# Learned estimates of DFT results

PtSn3S8 (P21) by ML-r2SCAN and r2SCAN+rVV10 -> electronic permittivity 7.8